Estimated by a model fitted to DFT

ML-predicted r²SCAN+rVV10 predicts that P63/mmc K3Bi(10-11) on P-3m1 PtS2(0001) has a work of separation (WoS) of 0.6 J m-2.
ML-predicted r²SCAN+rVV10 predicts that Cmcm SrSn(010) on F-43m AlSb(111)B (remark: this method failed a lab check: work of separation) has a work of separation (WoS) of 1.05 J m-2.
ML-predicted r²SCAN+rVV10 predicts that a VFeSb(110) [F-43m]/K2MgH4(001) [I4/mmm] junction has a work of separation (WoS) of 0.8 J m-2.
ML-predicted r²SCAN+rVV10 predicts that a Hf2S(0001) [P6_3/mmc]/Ru2B3(10-12) [P6_3/mmc] junction has a work of separation (WoS) of 5.02 J m-2.
ML-predicted r²SCAN+rVV10 predicts that CuZn(110) on Li3PO4(110) (lithiophosphate structure) (remark: this method failed a lab check: a work of adhesion's change between two substrates) has an interfacial cleavage energy of 0.48 J m-2.
ML-predicted r²SCAN+rVV10 predicts that a ThNi2(10-11) [P6/mmm]/HfH2(112) [I4/mmm] junction has a work of separation (WoS) of 2.44 J m-2.
ML-predicted r²SCAN+rVV10 gives Pm-3m HoRh(110) on Pm-3m ZrIr3(111) a work of separation (WoS) of 3.79 J m-2.
ML-predicted r²SCAN+rVV10 gives a NbAs(001) [I4_1md]/AlF3(01-12) [R-3c] junction (remark: this method failed a lab check: work of separation) a work of separation (WoS) of 1.07 J m-2.